A fitted model's guesses for known or invented materials:

ML-r2SCAN with hybrid band edges gives a film of a-Ga₂O₃ on InGaAs₂ (remark: a learned potential made the glass; this method failed a lab check) a barrier height for electrons going from the semiconductor to the insulator of 0.7 eV.